Properties predicted by machine learning (not first-principles results):

TiRhSi (F-43m), (210) surface by ML-r2SCAN meta-GGA -> E_surf 1.69 J/m2
tetragonal Cu2CdGe5S12 (I-4, no. 82) by ML-HSE06 hybrid DFT -> estimated VBM–CBM gap 2.65 eV
Ta3Au on AlGaAs2(001) by ML-r2SCAN meta-GGA -> specific interfacial energy 0.90 J/m2
In0.75Ga0.25As/Cd0.6875Mg0.3125S on InP(001) by ML-HSE06 + spin-orbit coupling (remark: this method failed a lab check) -> valence band lineup (first layer measured from the second layer) 1.64 eV
hexagonal ZnSe (P6_3mc, no. 186), Se-on-Zn antisite (Se_Zn) by ML-HSE06 hybrid DFT (remark: further charges may be stable) -> (+1/0) defect level above the top of the valence band 0.55 eV
GaN(0001) covered by ScCo by ML-r2SCAN meta-GGA -> specific interfacial energy 0.81 J/m2
hexagonal LaAuGa (P-62m, no. 189) by ML-r²SCAN+rVV10 -> shear elastic modulus 35.3 GPa
Y15Si3Sn2P10 (R-3m) by ML-r²SCAN+rVV10 -> plasma energy ħω_p 2.48 eV
CuLu2O4 (I41/amd) by ML-r2SCAN meta-GGA -> incompressibility 148 GPa
monolayer MoSi2N4 on PtTe by ML-r²SCAN+rVV10 with HSE06 band edges (remark: this method failed a lab check) -> electron Schottky barrier 1.08 eV
PrH2(111) on top of NaF(100) by ML-r²SCAN+rVV10 (remark: this method failed a lab check) -> work of separation (WoS) 0.36 J/m2
NaMg4As3 (R-3m), (10-17) surface by an ML model of the study of adsorption in HSE06 (starting from r²SCAN's structures) -> DFT-HSE06 adsorption energy of atomic oxygen 0.44 eV
orthorhombic KBeLuSe3(170) surface (Cmcm, no. 63) by ML-r2SCAN meta-GGA -> ionisation energy 5.15 eV
β-In0.25Ga1.75O3/β-Al0.25In0.5Ga1.25O3 on β-Ga2O3(001) by an ML model of a dielectric-dependent hybrid + spin-orbit coupling (remark: this method failed a lab check) -> valence band lineup (first layer measured from the second layer) -0.18 eV
W(111) contact to ML TiS3 by ML-r²SCAN+rVV10 with HSE06 band edges (remark: this method failed a lab check) -> electron Schottky barrier 0.06 eV
a-Ge0.7Sr0.3O1.7 by an ML model of a learned potential -> density ρ 3.86 g/cm^3
NaCu3TiSe4 (P-43m), Cu on Ti's site by ML-HSE06 hybrid DFT (remark: further charges may be stable) -> (+1/0) defect level above the top of the valence band 0.01 eV
monolayer GaTe on Rh(100) by ML-r²SCAN+rVV10 with HSE06 band edges (remark: this method failed a lab check) -> electron Schottky barrier 0.90 eV
tetragonal NaLaNb2O7 (I-4m2, no. 119) by ML-r²SCAN+D4 -> static ε_r 76
I-42m Cu2CdSnS4(001) on Fm-3m Mg2Sn(110), fit 2 by ML-r²SCAN+rVV10 (remark: this method failed a lab check) -> work of separation (WoS) 0.80 J/m2
monoclinic NiWBO5 (C2/c, no. 15) by ML-HSE06 hybrid DFT -> estimated VBM–CBM gap 1.56 eV
YGaAl2 (P4/mmm) by ML-r2SCAN meta-GGA -> formation enthalpy -0.47 eV/atom
Zr2AlSi3 (Amm2), (001) surface by ML-r2SCAN meta-GGA -> E_surf 1.60 J/m2
tetragonal TiNiRh2 (P4_2/mmc, no. 131) by ML-r2SCAN meta-GGA -> formation enthalpy -0.58 eV/atom